# Estimates from a network trained on simulations for possibly hypothetical materials (not calculations)

Task: estimate the ML-DFT (r2SCAN) result for monoclinic Ca₂CuTe₃ (P2₁/c).
Answer: ΔHf -1.21 eV atom⁻¹

Task: estimate the ML-DFT (r2SCAN) result for trigonal Gd₆MgNpPtO₁₅ (P3̄1c).
Answer: ΔHf -3.20 eV atom⁻¹